ML estimates for real and hypothetical materials (not first-principles results)

We ran ML-DFT-r2SCAN on a-Hf0.57La0.38Bi0.05O1.46N0.22 (remark: a learned potential made the glass) and found that its ε(0) is 23.0.

We ran ML-r2SCAN+rVV10 with HSE06 band edges on monolayer ZrS3 on Al(100) (remark: this method failed a lab check) and found that its φ_Bn is 0.11 eV.

When orthorhombic RhNi2Ta(010) [Amm2, #38] is calculated with ML-r2SCAN+rVV10, the E_surf is 3.00 J m⁻².

We ran ML-DFT-HSE06 on rhombohedral NbTlF6 [R-3, #148] and found that its ion-clamped dielectric constant is 2.50.

When Sr vacancy migration in orthorhombic Nb2SrO6 [Pbcn, #60] (ion charge: 2, path: the easiest) is calculated with ML-r2SCAN+U on a learned potential's paths, the migration energy is 1.79 eV.

When MoFe2Ru3 [P4/mmm] is calculated with ML-DFT-r2SCAN, the E_f is 0.02 eV/atom.

When monoclinic GaCo4Ni7(40-1) [C2/m, #12] is calculated with ML-DFT-r2SCAN, the E_surf is 2.15 J m⁻².

We ran ML-DFT-r2SCAN on tetragonal HfF4 and found that its directionally averaged lattice thermal conductivity κ_l at 300 K for a monoisotopic composition (Peierls–Boltzmann equation, r2SCAN) is 5.1 W/(m K).

We ran ML-r2SCAN+rVV10 with HSE06 band edges on R-3m Sb2Te3(0001) on Amm2 BaTiO3(100) and found that its VBO (film − the substrate) is 2.26 eV.

We ran ML-r2SCAN+rVV10 on (NO)(AsF6) [R3] and found that its electron band mass is 18.4 m_0.

We ran ML-r2SCAN+rVV10 on the tantalum(V) nitride (110)/scandium trialuminide (111) interface (remark: this method failed a lab check) and found that its separation work is 1.66 J m⁻².

When monoclinic C4H14Cl2Br2 [P21/c, #14] is calculated with ML-DFT-HSE06, the predicted band gap is 6.46 eV.